ML estimates for materials that may not exist (not calculations)

ML-r²SCAN predicts that Fr2NaBi (space group P63/mmc) has an electron effective mass m* of 0.105 mₑ.
ML-r²SCAN predicts that V2Re2MoWC4 (space group P4mm) has a bulk modulus B0 of 348 GPa.
ML-r²SCAN with HSE06 band edges predicts that Ta_Hf in Ba2HfTiO6 (space group P4mm) (remark: further charges may be stable) has an ε(0/1−) − Ev of 3.96 eV.
ML-r²SCAN+rVV10 gives I4/mmm In(101)/P-3m1 Ba3MgNb2O9(10-12) (remark: this method failed a lab check) a work per unit area to separate the interface into two free surfaces of 0.67 J/m².
ML-r²SCAN+rVV10 with HSE06 band edges gives H_i in Pt2SnS6 (space group C2/m) (defect formation energy minimized over growth conditions) (remark: further charges may be stable) a defect formation energy with EF halfway between the VBM and CBM of 1.11 eV.
ML-r²SCAN gives MnFeNiSi (space group F-43m) an intraband plasma frequency of 4.49 eV.
ML-r²SCAN+rVV10 with HSE06 band edges predicts that the Ta(110)–ZnGa2O4(001) interface has an Ec − EF at the interface of 0.31 eV.
an ML model of a dielectric-dependent hybrid + spin-orbit coupling predicts that the LaScO3–BaHfxTi1−xO3 (x = 0.25) heterointerface on K0.5Na0.5TaO3(001) (remark: this method failed a lab check) has a valence band offset of the first layer with respect to the second layer of 0.04 eV.
ML-r²SCAN gives a (010)-oriented surface of WO2Cl2 (space group Cc) (from the bulk band edges) an ionization energy of 8.11 eV.
ML-r²SCAN+rVV10 with HSE06 band edges predicts that the Pt(111)–La-terminated La2SiO5(010) interface has an Ec − EF at the interface of 3.38 eV.
ML-r²SCAN gives the interface between crystalline TaRhN2 and a-ZrO2, with 2 O/nm² at the interface (remark: a learned potential made the glass; this method failed a lab check) a Φm,eff of 4.31 eV.
ML-r²SCAN+rVV10 predicts that non-crystalline Al2O3-ZrO2 (molar ratio 48.1:51.9) (remark: a learned potential made the glass) has a formation energy E_f of -3.39 eV atom⁻¹.